Properties predicted by machine learning for known or invented materials

Ga5Mg3Ni4Zn3 (space group I4/mmm, #139); ML-r2SCAN meta-GGA; bulk modulus K: 95 GPa
GaNd3NiSe7 (space group P6_3, #173); ML-r2SCAN meta-GGA (remark: 4f levels left out); predicted electronic band gap: 1.3 eV
I4_1/a AgTcO4(001)/Pca2_1 HfO2(110) junction; ML-r2SCAN+rVV10 with HSE06 band edges; valence-band edge of the film above that of the substrate: -0.1 eV
F-43m AlAs(110) covered by P-1 Nb2Se9(010); ML-r2SCAN+rVV10 (remark: this method failed a lab check); work of separation: 0.7 J m-2
Fe(110) in contact with zinc blende-type BP(110); ML-r2SCAN+rVV10 with HSE06 band edges; ΦBn: 1.2 eV
BCsP4Si3 (space group P2_1/m, #11), at T = 300 K; ML-r2SCAN meta-GGA; phonon thermal conductivity of the isotopically pure crystal: 5 W/mK
AuOV6 (space group Pm-3, #200); ML-r2SCAN meta-GGA; predicted electronic band gap: 0.0 eV
InAs0.8125P0.1875/AlAs0.9375Sb0.0625 on In0.6875Al0.3125P(001); ML-HSE06+SOC (remark: this method failed a lab check); conduction-band edge of the second layer above that of the first layer: 0.7 eV